Machine-learning estimates, not calculations

LaGa$_{2}$(0001) (P6/mmm)/FeAl$_{6}$(001) (Cmcm) junction by ML-r2SCAN+rVV10 => ideal work of separation (W$_{sep}$) 2.36 J/m2